Formula; Symmetry; System; Functional; Remark; Result
a-Zr₀.₇₄Sr₀.₂₆O₁.₇₄; -; -; ML-r2SCAN+rVV10; a learned potential made the glass; formation energy -3.6 eV/atom
a-Hf₀.₆₂Sc₀.₃₈O₁.₈₁; -; -; ML-DFT-r2SCAN; a learned potential made the glass; static dielectric constant 20
Cu1 Pd1 Sr1; No. 74; (101) surface plane; ML-RPBE; -; adsorption energy of N by RPBE 0.6 eV
Ir (111) coating on LiYF₄ (112); -; -; ML-r2SCAN+rVV10; this method failed a lab check; work of separation 0.5 J/m²